# A fitted model's guesses for real and hypothetical materials

Si0.28125Ge0.71875/Si0.34375Ge0.65625 heterojunction (substrate: Si0.5Ge0.5(001)) / ML-HSE06 with spin–orbit coupling (remark: this method failed a lab check) / valence band discontinuity ΔEv (positive if higher in the first layer): 0.07 eV
AlAs0.625P0.375/ZnS0.8125Se0.1875 heterojunction (substrate: GaP(001)) / ML-HSE06 with spin–orbit coupling (remark: this method failed a lab check) / valence band discontinuity ΔEv (positive if higher in the first layer): 0.89 eV
Zn0.5Cd0.5Se/GaP heterojunction (substrate: InP(110)) / ML-HSE06 with spin–orbit coupling (remark: this method failed a lab check) / valence band discontinuity ΔEv (positive if higher in the first layer): -0.71 eV
In0.5Ga0.5As0.9375P0.0625/GaP0.5Sb0.5 heterojunction (substrate: InP(001)) / ML-HSE06 with spin–orbit coupling (remark: this method failed a lab check) / valence band discontinuity ΔEv (positive if higher in the first layer): -0.29 eV
Hg0.625Cd0.375Te/Hg0.375Cd0.625Se0.5625Te0.4375 on CdTe(110) / ML-HSE06 with spin–orbit coupling (remark: this method failed a lab check) / valence band discontinuity ΔEv (positive if higher in the first layer): 0.29 eV
In0.25Ga0.75As/In0.125Ga0.875As heterojunction (substrate: GaSb(001)) / ML-HSE06 with spin–orbit coupling (remark: this method failed a lab check) / valence band discontinuity ΔEv (positive if higher in the first layer): -0.04 eV
Al0.8125Ga0.1875As0.8125Sb0.1875/Al0.125Ga0.875As0.8125Sb0.1875 heterojunction (substrate: In0.125Al0.875As(001)) / ML-HSE06 with spin–orbit coupling (remark: this method failed a lab check) / valence band discontinuity ΔEv (positive if higher in the first layer): -0.35 eV
InAs0.875P0.125/In0.8125Ga0.1875As heterojunction (substrate: GaAs(001)) / ML-HSE06 with spin–orbit coupling (remark: this method failed a lab check) / valence band discontinuity ΔEv (positive if higher in the first layer): 0.00 eV
In0.1875Al0.8125N/Al0.6875Ga0.3125N heterojunction (substrate: GaN(0001)) / ML-HSE06 with spin–orbit coupling (remark: this method failed a lab check) / valence band discontinuity ΔEv (positive if higher in the first layer): 0.08 eV
GaSb/In0.0625Al0.9375As heterojunction (substrate: GaSb(001)) / ML-HSE06 with spin–orbit coupling (remark: this method failed a lab check) / valence band discontinuity ΔEv (positive if higher in the first layer): 0.80 eV
In0.125Ga0.875As/Al0.4375Ga0.5625As0.75P0.25 on GaAs(110) / ML-HSE06 with spin–orbit coupling (remark: this method failed a lab check) / valence band discontinuity ΔEv (positive if higher in the first layer): 0.41 eV
In0.9375Ga0.0625As/AlAs heterojunction (substrate: GaSb(001)) / ML-HSE06 with spin–orbit coupling (remark: this method failed a lab check) / valence band discontinuity ΔEv (positive if higher in the first layer): 0.20 eV
Cd0.5Mg0.5Se0.75Te0.25/InP on InP(001) / ML-HSE06 with spin–orbit coupling (remark: this method failed a lab check) / valence band discontinuity ΔEv (positive if higher in the first layer): -0.23 eV
In0.1875Ga0.8125As0.5Sb0.5/AlSb heterojunction (substrate: GaSb(001)) / ML-HSE06 with spin–orbit coupling (remark: this method failed a lab check) / valence band discontinuity ΔEv (positive if higher in the first layer): 0.28 eV
Al0.75Ga0.25As0.5625Sb0.4375/AlAs heterojunction (substrate: GaP(110)) / ML-HSE06 with spin–orbit coupling (remark: this method failed a lab check) / valence band discontinuity ΔEv (positive if higher in the first layer): 0.91 eV
CdS0.75Te0.25/InAs0.9375P0.0625 on GaSb(001) / ML-HSE06 with spin–orbit coupling (remark: this method failed a lab check) / valence band discontinuity ΔEv (positive if higher in the first layer): -0.61 eV
Zn0.0625Mg0.9375S0.4375Te0.5625/Zn0.0625Cd0.9375Se heterojunction (substrate: InP(001)) / ML-HSE06 with spin–orbit coupling (remark: this method failed a lab check) / valence band discontinuity ΔEv (positive if higher in the first layer): 0.15 eV
Zn0.0625Cd0.9375Te/MgSe0.4375Te0.5625 heterojunction (substrate: CdTe(001)) / ML-HSE06 with spin–orbit coupling (remark: this method failed a lab check) / valence band discontinuity ΔEv (positive if higher in the first layer): 0.71 eV
Zn0.625Mg0.375S0.5625Se0.4375/GaP0.625Sb0.375 heterojunction (substrate: GaAs(110)) / ML-HSE06 with spin–orbit coupling (remark: this method failed a lab check) / valence band discontinuity ΔEv (positive if higher in the first layer): -1.84 eV
Cd0.3125Mg0.6875S/Si0.9375Sn0.0625 on Ge(110) / ML-HSE06 with spin–orbit coupling (remark: this method failed a lab check) / valence band discontinuity ΔEv (positive if higher in the first layer): -2.13 eV
Hg0.0625Cd0.9375S/In0.125Ga0.875P heterojunction (substrate: GaAs(001)) / ML-HSE06 with spin–orbit coupling (remark: this method failed a lab check) / valence band discontinuity ΔEv (positive if higher in the first layer): -0.91 eV
In0.25Ga0.75As/Al0.875Ga0.125As on GaAs(110) / ML-HSE06 with spin–orbit coupling (remark: this method failed a lab check) / valence band discontinuity ΔEv (positive if higher in the first layer): 0.63 eV
Si0.125Ge0.875/Al0.1875Ga0.8125P0.5Sb0.5 heterojunction (substrate: AlAs0.8125Sb0.1875(001)) / ML-HSE06 with spin–orbit coupling (remark: this method failed a lab check) / valence band discontinuity ΔEv (positive if higher in the first layer): 0.38 eV
Ge0.9375Sn0.0625/AlAs0.75Sb0.25 heterojunction (substrate: Ge(110)) / ML-HSE06 with spin–orbit coupling (remark: this method failed a lab check) / valence band discontinuity ΔEv (positive if higher in the first layer): 0.89 eV
In0.8125Al0.125Ga0.0625As/AlAs0.5625Sb0.4375 heterojunction (substrate: ZnSe0.125Te0.875(001)) / ML-HSE06 with spin–orbit coupling (remark: this method failed a lab check) / valence band discontinuity ΔEv (positive if higher in the first layer): -0.03 eV
Ge/GaAs0.8125P0.1875 on Ge(110) / ML-HSE06 with spin–orbit coupling (remark: this method failed a lab check) / valence band discontinuity ΔEv (positive if higher in the first layer): 0.65 eV
Hg0.5Mg0.5Se/InAs0.75Sb0.25 on InAs(001) / ML-HSE06 with spin–orbit coupling (remark: this method failed a lab check) / valence band discontinuity ΔEv (positive if higher in the first layer): -1.05 eV
GaSb/In0.3125Ga0.6875P heterojunction (substrate: GaAs(001)) / ML-HSE06 with spin–orbit coupling (remark: this method failed a lab check) / valence band discontinuity ΔEv (positive if higher in the first layer): 1.51 eV
In0.5Al0.1875Ga0.3125As/In0.0625Al0.375Ga0.5625As heterojunction (substrate: GaAs(001)) / ML-HSE06 with spin–orbit coupling (remark: this method failed a lab check) / valence band discontinuity ΔEv (positive if higher in the first layer): 0.24 eV
Al0.8125Ga0.1875P/In0.125Al0.125Ga0.75As0.9375Sb0.0625 heterojunction (substrate: GaP(001)) / ML-HSE06 with spin–orbit coupling (remark: this method failed a lab check) / valence band discontinuity ΔEv (positive if higher in the first layer): -1.31 eV
Ge/Si0.03125Ge0.96875 heterojunction (substrate: Zn0.0625Mg0.9375Se(001)) / ML-HSE06 with spin–orbit coupling (remark: this method failed a lab check) / valence band discontinuity ΔEv (positive if higher in the first layer): 0.02 eV
In0.1875Al0.8125As/In0.125Al0.875As heterojunction (substrate: In0.1875Ga0.8125Sb(001)) / ML-HSE06 with spin–orbit coupling (remark: this method failed a lab check) / valence band discontinuity ΔEv (positive if higher in the first layer): 0.00 eV